Machine-learning estimates, not calculations

| formula | theory | remark | result |
|---|---|---|---|
| Fm-3m Pb(111) on I4/mmm WSi2(110) | ML-r2SCAN+rVV10 | - | interface separation energy 1.65 J m-2 |
| Zr(0001)/Mo2B(101) interface | ML-r2SCAN+rVV10 | this method has passed no lab check, and failed one on pairs that react | work of interfacial separation per unit area 4.75 J m-2 |
| P-31m Li2ZrF6(10-10) on P42/mnm FeGa3(111) | ML-r2SCAN+rVV10 | - | interface separation energy 0.32 J m-2 |
| Pnnm PtO2(110) on F-43m InSb(100) | ML-r2SCAN+rVV10 | - | interface separation energy 1.9 J m-2 |
| Ag3AsS3(11-20) on AlSb(100) | ML-r2SCAN+rVV10 | - | interface separation energy 1.27 J m-2 |
| K(110) on HfC(110) (rock salt structure) | ML-r2SCAN+rVV10 | this method has passed no lab check, and failed one on pairs that react | work of interfacial separation per unit area 1.17 J m-2 |
| V3B4(001) on SrSn(001) | ML-r2SCAN+rVV10 | - | interface separation energy 2.06 J m-2 |
| P3121 Te(10-10) on Fd-3m ZnCr2O4(100) | ML-r2SCAN+rVV10 | - | interface separation energy 0.52 J m-2 |
| LaCd(111) on HoTl(110) | ML-r2SCAN+rVV10 | - | interface separation energy 1.84 J m-2 |
| Th3P4(110) on ThSe2(101) | ML-r2SCAN+rVV10 | - | interface separation energy 1.27 J m-2 |
| LaOF(100) on SiSe2(010) | ML-r2SCAN+rVV10 | - | interface separation energy 0.34 J m-2 |
| Sr3P4(010) on BaZrN2(001) | ML-r2SCAN+rVV10 | - | interface separation energy 0.65 J m-2 |
| Nb3Te(110) on LaSeF(0001) | ML-r2SCAN+rVV10 | this method failed a lab check: work of separation | interface separation energy 1.32 J m-2 |
| Cu3Sn(100) on BaAgSb(0001) | ML-r2SCAN+rVV10 | this method failed a lab check: work of separation | interface separation energy 0.76 J m-2 |
| Fm-3m ScSe(100) on Pnma Sr2Sn(001) | ML-r2SCAN+rVV10 | this method failed a lab check: work of separation | interface separation energy 0.67 J m-2 |
| LaPb3(111) on ThNi2(0001) | ML-r2SCAN+rVV10 | - | interface separation energy 2.64 J m-2 |